Estimates from a network trained on simulations for real and hypothetical materials (not simulated directly)

Q: What does ML-DFT-r2SCAN give for LiAgMoO$_4$ in Pnma, #62?
A: The static k value is 10.6.

Task: estimate the ML-DFT-r2SCAN result for an amorphous SiO$_2$/HfO$_2$ gate stack with 50% Zr–50% V oxide dipole layer (remark: a learned potential made the glass; this method failed a lab check; the HfO2 is largely crystalline).
Answer: gate threshold voltage shift -0.164 V

Q: What does ML-DFT-r2SCAN give for Al$_3$Cr$_3$Fe$_6$B$_{12}$C$_5$ in P2$_1$/m, #11?
A: The bulk modulus B$_0$ is 247 GPa.

Q: What does ML-DFT-r2SCAN give for Ti8FeCo2 in C2/m?
A: The formation enthalpy is -0.13 eV/atom.

Task: estimate the ML-DFT-r2SCAN result for VBe$_2$C$_2$ in P$\bar{3}$m1, #164.
Answer: bulk modulus B$_0$ 251 GPa

Q: What does ML-DFT-r2SCAN give for amorphous Fe56Si44 (remark: a learned potential made the glass)?
A: The ΔE$_{form}$ is -0.09 eV/atom.

Q: What does ML-r²SCAN+rVV10 give for C$_{10}$H$_4$Br$_2$N$_4$Sn$_4$ in P2$_1$/c, #14?
A: The conduction-band effective mass is 2.12 mₑ.

Q: What does ML-DFT-r2SCAN give for NaScP$_2$O$_7$ (sodium scandium diphosphate) in P2$_1$/c, #14?
A: The estimated electronic band gap is 5.59 eV.

Task: estimate the ML-DFT-r2SCAN result for U$_4$W$_7$Sb$_6$ in Im$\bar{3}$m, #229.
Answer: room-temperature resistivity 114 μΩ·cm

Q: What does ML-DFT-r2SCAN give for CdZnS2 in I-42d (temperature: 300)?
A: The isotropic average of the lattice thermal conductivity tensor at 300 K without isotopic disorder (phonon Boltzmann equation, r2SCAN meta-GGA) is 11.1 W/(m K).

Task: estimate the ML-DFT-HSE06 result for Mo on V's site in HfV2O7 in Pa-3 (remark: further charges may be stable).
Answer: (+1/0) charge transition level above the VBM 3.40 eV

Task: estimate the ML-r²SCAN+U result for LaMn$_3$Fe$_4$O$_{12}$ in P2/m, #10.
Answer: G 86 GPa

Q: What does ML-DFT-r2SCAN give for a neutral Na vacancy in Na2HfSe3 in C2/m (Na-rich)?
A: The E$_f$ is 3.14 eV.

Task: estimate the ML-r²SCAN+rVV10 result for ZnGa$_2$Se$_4$ (zinc gallium selenide) in I$\bar{4}$, #82 (at T = 300 K).
Answer: isotopically pure lattice thermal conductivity 9.1 W/(m K)

Task: estimate the ML-r²SCAN+rVV10 result for CsTl$_3$Sn$_4$S$_6$ in P2$_1$, #4 (at T = 300 K).
Answer: isotopically pure lattice thermal conductivity 0.36 W/(m K)

Q: What does ML-r²SCAN+rVV10 give for C6H4Zn2CuN2S in P21/m?
A: The conduction-band effective mass is 4.9 mₑ.

Q: What does an ML model of a dielectric-dependent hybrid+SOC give for the LaAl$_x$Sc$_{1-x}$O$_3$ (x = 0.25)/SrGeO$_3$ heterojunction, (001) orientation, at the in-plane lattice constant of Ba$_{0.5}$Sr$_{0.5}$TiO$_3$ (remark: this method failed a lab check)?
A: The CBO (second layer − the first layer) is -3.89 eV.

Task: estimate the ML-DD-RSH-CAM result for Ga on the As site (Ga$_{As}$) in Sr$_3$Ga$_2$As$_4$ in C2/c, #15 (remark: further charges may be stable).
Answer: (0/-1) charge transition level above the VBM 0.54 eV

Task: estimate the ML-r²SCAN+rVV10 result for Pt$_2$PdTe in R3m, #160.
Answer: bulk modulus B$_0$ 118 GPa

Q: What does ML-DFT-r2SCAN give for Na$_8$P$_2$S in C2/m, #12?
A: The conduction-band effective mass is 0.189 mₑ.

Q: What does ML-DFT-r2SCAN give for a neutral O monovacancy (V$_{O}$) in AgW$_4$O$_8$ in I4/m, #87 (O-rich growth conditions)?
A: The E$_f$ is 4.65 eV.

Task: estimate the ML-r²SCAN+U result for LiGaTi$_2$O$_6$ in C2/m, #12.
Answer: bulk modulus B$_0$ 118 GPa

Task: estimate the ML-DFT-r2SCAN result for the (211) surface of LiBaCdInSe4 in I-4.
Answer: E$_{vac}$ − E$_{VBM}$ 5.39 eV

Task: estimate the ML-r²SCAN+rVV10 result for Ba2SnSbS4 in Pm-3m.
Answer: formation enthalpy -1.35 eV/atom

Task: estimate the ML-DFT-r2SCAN result for the (1 0 0) facet of Co$_3$BeSi$_4$ in Immm, #71.
Answer: work function φ 4.87 eV

Task: estimate the ML-DFT-r2SCAN result for crystalline Zr on amorphous HfSiO4 (remark: a learned potential made the glass).
Answer: unrelaxed W$_{sep}$ 3.08 J/m2

Q: What does ML-r²SCAN+rVV10 give for Cmcm DyCl3(010) on Pm-3m ZrIr3(110) (remark: this method failed a lab check)?
A: The work per unit area to separate the interface into two free surfaces is 0.80 J/m2.

Q: What does ML-DFT-HSE06 give for a C atom occupying an O lattice site (C$_{O}$) in TiSnO$_4$ in I$\bar{4}$m2, #119 (remark: further charges may be stable)?
A: The (+1/0) charge transition level above the VBM is 2.87 eV.

Task: estimate the ML-r²SCAN+rVV10 result for Cu5SeS4 in P-3m1.
Answer: ħω_p 3.18 eV

Task: estimate the ML-DFT-r2SCAN result for a-Si$_{0.83}$B$_{0.12}$Zr$_{0.05}$O$_{1.94}$ (remark: a learned potential made the glass).
Answer: static dielectric constant 4.04

Task: estimate the ML-DFT-HSE06 result for a Mg atom occupying a La lattice site (Mg$_{La}$) in La$_4$SnO$_7$ in Pmn2$_1$, #31 (remark: further charges may be stable).
Answer: (0/-1) charge transition level above the VBM 0.55 eV

Task: estimate the ML-DFT-HSE06 result for Ca$_5$Nb$_4$O$_{15}$ in P$\bar{3}$m1, #164 (remark: without LO-TO splitting).
Answer: highest optical phonon frequency at Γ 905 1/cm